formula & symmetry & case & method & remark & result \\
\hline
orthorhombic HfSi(001)/ferroelectric orthorhombic ZrO$_{2}$(100) interface & - & - & ML-r2SCAN+rVV10 & this method failed a lab check & work of separation 1.80 J/m2 \\
ordered AgGa$_{0.875}$Al$_{0.125}$SeS & P1, #1 & - & ML-r²SCAN & - & effective hole mass 1.14 m_0 \\
Zn$_{2}$Si (zinc silicide) & Pnma, #62 & (210) surface & ML-r²SCAN & - & meta-GGA (r2SCAN) adsorption energy for *H 0.00 eV \\
CuZn$_{2}$P$_{5}$ (copper zinc phosphide) & I-42m, #121 & - & ML-HSE06+D3 & - & heat of formation -0.19 eV per atom \\
largely disordered Zr3Ti on amorphous HfO2 & - & - & ML-r²SCAN & a learned potential made the glass; this method failed a lab check & EWF 3.57 eV \\
ScRh$_{2}$Cd intermetallic & Fm-3m, #225 & neutral vacant rhodium site (Va$_{\mathrm{Rh}}$), under rhodium-rich conditions & ML-r²SCAN & - & formation energy E$_{f}$ 1.16 eV \\
GaAs$_{0.625}$Sb$_{0.375}$–Al$_{0.25}$Ga$_{0.75}$As$_{0.875}$P$_{0.125}$ heterointerface, pseudomorphic on In$_{0.375}$Al$_{0.625}$As(001) & - & - & ML-HSE06 + SOC & this method failed a lab check & band offset CBM(Al$_{0.25}$Ga$_{0.75}$As$_{0.875}$P$_{0.125}$) − CBM(GaAs$_{0.625}$Sb$_{0.375}$) 0.12 eV \\
cadmium diarsenide (CdAs$_{2}$) & P2$_{1}$/c, #14 & migration of the cadmium vacancy, path: the easiest & ML-HSE06 on a learned potential's paths & - & migration energy 0.84 eV \\
Ni$_{5}$PdAl$_{2}$ intermetallic & P4/mmm, #123 & - & ML-r²SCAN & - & K$_{0}$ 196 GPa \\
Sr2ScCuHgS5 & P21/c & - & ML-DD-r2SCANH with spin-orbit coupling & - & predicted E$_{gap}$ 2.28 eV \\
Ta$_{2}$Ti$_{5}$Cr$_{3}$FeCo$_{9}$ & P-42m, #111 & - & ML-r²SCAN & - & predicted E$_{gap}$ 0.00 eV \\
glassy Ni$_{12}$Sr$_{9}$W$_{79}$ & - & - & ML-r²SCAN & a learned potential made the glass & mass density 14.91 g cm⁻³ \\
C$_{12}$H$_{11}$IO & C2/c, #15 & - & ML-HSE06 & - & predicted E$_{gap}$ 3.88 eV \\
BaInO (barium indium oxide) & Pmmm, #47 & (112) surface & ML-r2SCAN+rVV10 & - & work function 2.62 eV \\
CoHf$_{6}$N$_{4}$ (cobalt hafnium nitride) & Cmcm, #63 & Co–Hf antisite pair, charge: 0 & ML-r²SCAN & - & energy cost of swapping two nearby atoms 4.25 eV \\
Ag(111) bonded to Si-terminated La$_{2}$SiO$_{5}$(010) & - & - & ML-r2SCAN+rVV10 with HSE06 band edges & - & Schottky barrier to the conduction band 2.43 eV \\